B-type pentoxide-type Ta₂O₅(110) with a Tl(0001) overlayer; ML-r²SCAN+rVV10 (remark: this method failed a lab check); work of interfacial separation per unit area: 0.62 J m-2
rock salt-type NbN(110) with a CuZn(110) overlayer; ML-r²SCAN+rVV10 (remark: this method failed a lab check); work of interfacial separation per unit area: 2.73 J m-2